Hf deposited on AlSb (001) / ML-r2SCAN / interfacial energy 0.28 J/m²
AuAl2 deposited on Si (110), with O segregation / ML-r2SCAN / interfacial energy -0.32 J/m²
Au2Bi deposited on AlN (000-1) / ML-r2SCAN / interfacial energy 1.57 J/m²
ZrGe deposited on GaN (10-10) / ML-r2SCAN / interfacial energy 0.85 J/m²
La deposited on BP (001) / ML-r2SCAN / interfacial energy -1.60 J/m²
Pd2Si deposited on β-Ga2O3 (100) / ML-r2SCAN / interfacial energy 0.83 J/m²
ScNi2 deposited on InAlP2 (110) / ML-r2SCAN / interfacial energy -0.07 J/m²
Ca deposited on 4H-SiC (000-1) / ML-r2SCAN / interfacial energy 1.07 J/m²
V3Si deposited on c-BN (001) / ML-r2SCAN / interfacial energy 3.42 J/m²
Pd5In3 on GaN(10-10) / ML-r2SCAN / interfacial energy 1.63 J/m²
Pd2Ge deposited on AlGaN2 (10-10) / ML-r2SCAN / interfacial energy 2.13 J/m²
V2B3 deposited on AlGaN2 (000-1) / ML-r2SCAN / interfacial energy 2.06 J/m²
CaAl2 deposited on ZnO (10-10) / ML-r2SCAN / interfacial energy -3.87 J/m²
HfW2 deposited on diamond (001) / ML-r2SCAN / interfacial energy 3.73 J/m²
HfH2 on CdS(10-10) / ML-r2SCAN / interfacial energy -0.20 J/m²
RhTe deposited on In2AsP (001) / ML-r2SCAN / interfacial energy 0.42 J/m²
VH2 on AlGaSb2(110) / ML-r2SCAN / interfacial energy 1.07 J/m²
Pd2Ga deposited on InGaP2 (001) / ML-r2SCAN / interfacial energy 0.76 J/m²
Mo2N deposited on 4H-SiC (0001) / ML-r2SCAN / interfacial energy 1.08 J/m²
ZrTe3 on AlGaAs2(001) / ML-r2SCAN / interfacial energy 0.48 J/m²
AuPb2 deposited on AlGaN2 (0001) / ML-r2SCAN / interfacial energy 1.46 J/m²
Ag on GaN(000-1) / ML-r2SCAN / interfacial energy 1.67 J/m²
PdGe deposited on Cd2SeTe (110) / ML-r2SCAN / interfacial energy 0.76 J/m²
Nb3Ir on AlN(0001) / ML-r2SCAN / interfacial energy 2.45 J/m²
Nb3Os deposited on AlAs (001) / ML-r2SCAN / interfacial energy 1.04 J/m²
LaIr2 deposited on GaN (10-10) / ML-r2SCAN / interfacial energy 1.14 J/m²
Nb5Si3 deposited on GaN (10-10) / ML-r2SCAN / interfacial energy 1.86 J/m²
PtTe2 deposited on BeTe (110) / ML-r2SCAN / interfacial energy 0.67 J/m²
W2B on InP(001) / ML-r2SCAN / interfacial energy 1.50 J/m²
TiCu2Al deposited on Si (001), with Ti segregation / ML-r2SCAN / interfacial energy 0.73 J/m²
YPt3 deposited on 4H-SiC (0001) / ML-r2SCAN / interfacial energy 1.04 J/m²
RuGa deposited on ZnO (10-10) / ML-r2SCAN / interfacial energy 1.27 J/m²